Approximate values from a learned model for real and hypothetical materials (not first-principles results)

With ML-r2SCAN meta-GGA, we obtain for La2NiRh4P3 (P-4m2, #115) a maximum plasma energy ħω_p of 2.87 eV.
With ML-r2SCAN meta-GGA, we obtain for Mn6ZnGa (Cm, #8) a maximum plasma energy ħω_p of 3.25 eV.
Calculations on Sr8In3Ga4Sn9Pt16 (Cmmm) with ML-r2SCAN meta-GGA yield a maximum plasma energy ħω_p of 4.14 eV.
Calculations on VMo2Mn9 (Cm, #8) with ML-r2SCAN meta-GGA yield a maximum plasma energy ħω_p of 1.60 eV.
Calculations on K2PuHfPo2S2 (Cmmm, #65) with ML-r2SCAN+rVV10 yield a maximum plasma energy ħω_p of 1.78 eV.
With ML-r2SCAN meta-GGA, we obtain for Li4Nd2IrRh3 (P4/mmm, #123) a maximum plasma energy ħω_p of 4.52 eV.
Calculations on Ba2WC2 (P4_2/mnm, #136) with ML-r2SCAN meta-GGA yield a maximum plasma energy ħω_p of 2.16 eV.
With ML-r2SCAN meta-GGA, we obtain for Sc6FeCu2 (P-62m, #189) a maximum plasma energy ħω_p of 2.60 eV.
Calculations on La6CoRhRu2 (R3, #146) with ML-r2SCAN meta-GGA yield a maximum plasma energy ħω_p of 2.55 eV.
Calculations on SiRu6GaN2 (P4/mmm, #123) with ML-r2SCAN meta-GGA yield a maximum plasma energy ħω_p of 5.34 eV.
Calculations on Co2Rh4GaAl (P4/mmm, #123) with ML-r2SCAN meta-GGA yield a maximum plasma energy ħω_p of 4.50 eV.
Calculations on La4MnCoSi2 (Cmmm, #65) with ML-r2SCAN meta-GGA yield a maximum plasma energy ħω_p of 2.12 eV.
Calculations on Y2ZrIr3Ge4 (I4mm) with ML-r2SCAN meta-GGA yield a maximum plasma energy ħω_p of 3.82 eV.
Calculations on Au4OF (P2/m, #10) with ML-r2SCAN meta-GGA yield a maximum plasma energy ħω_p of 4.64 eV.
Calculations on ScTa6Ge6 (I-4m2, #119) with ML-r2SCAN meta-GGA yield a maximum plasma energy ħω_p of 2.59 eV.
With ML-r2SCAN meta-GGA, we obtain for ScFeRh2 (P4/mmm, #123) a maximum plasma energy ħω_p of 3.43 eV.